Estimates only: a machine-learned model predicted what each named method would give, and no value below is a calculation or measurement. Some random noise has been added.

The table lists the ML-predicted HSE06 hybrid DFT interstitial detachment energy (cost of moving the added interstitial far from the cluster, all species neutral) for an extra palladium atom between lattice sites bound to a vacancy with one Te on neighbouring lattice sites in silicon-I as 3.73 eV.
The ML-predicted r2SCAN meta-GGA functional places the impurity-modified work of separation for the Ru(0001)/α-cristobalite-type SiO2(101) junction incorporating 6.1e14 atoms/cm² of carbon (remark: not checked against measurements) at 0.03 J/m².
System: Mo-terminated SrMoO3(001) coated with Sn(100), with 8.5e14 atoms/cm² of nitrogen at the boundary (remark: this method has passed no lab check, and failed one on pairs that react); functional: ML-predicted r2SCAN+rVV10; relaxed film-substrate work of separation: about 0.6 J/m².
For the relaxed separation energy per unit area for an overlayer of Co(0001) on LiF(001) with 7.9e14 silicon atoms per square centimetre at the buried interface (remark: this method failed a lab check: a work of adhesion's change between two substrates), the ML-predicted r2SCAN+rVV10 value is 0.3 J/m².
For a Mo(i)-Hf(i) pair in zinc-blende GaSb (F-43m), we find the ML-predicted HSE06 hybrid DFT complex binding energy (neutral defects, energy cost of separating the pair) to be about 0.9 eV.
System: Ca on Ge's site next to Se on Ge's site in diamond-cubic Ge (Fd-3m); functional: ML-predicted HSE06 hybrid DFT; Eb for neutral defects (positive means attraction): about 3.0 eV.
The table lists the ML-predicted HSE06 hybrid DFT complex binding energy (neutral pair from neutral constituents, positive = bound) for the Sr–Ca complex (Sr_Ge–Ca_Ge) in diamond-cubic germanium (Fd-3m, #227) as 2.5 eV.
Question: For the TiIr3/Si(001) heterointerface hosting a single carbon atom replacing Si (remark: an idealized interface), what is the segregation energy per dopant atom in ML-predicted r2SCAN meta-GGA? Answer: about -0.3 eV.
For the binding energy (positive if they attract) (between neutral defects) of Cd on Ge's site next to In on Ge's site in diamond-cubic Ge (Fd-3m), ML-predicted HSE06 hybrid DFT yields 0.2 eV.
In the ML-predicted HSE06 hybrid DFT description of a monovacancy with one B and two Ga substituted in its first shell in diamond-cubic Ge (#227), the total binding energy (energy released on assembling the neutral cluster from isolated neutral defects) is 1.3 eV.
For the binding energy (positive if they attract) (between neutral defects) of Sb replacing Al paired with a Pt interstitial defect (Sb_Al–Ptᵢ) in theta-aluminum(III) oxide, ML-predicted HSE06 hybrid DFT yields about 2.1 eV.
System: the tin-antimony pair (Sn(Si)–Sb(Ge)) in zinc-blende Si0.5Ge0.5 (F-43m, ordered alloy phase); functional: ML-predicted HSE06 hybrid DFT; binding energy of the complex (neutral defects, positive if bound): about 0.23 eV.
ML-predicted r2SCAN meta-GGA puts the interface segregation energy (lowest-energy interface site minus semiconductor bulk site) for the palladium interstitial in the interfacial region of LaNi3/Si(111) (remark: an idealized interface) at about -1.4 eV.
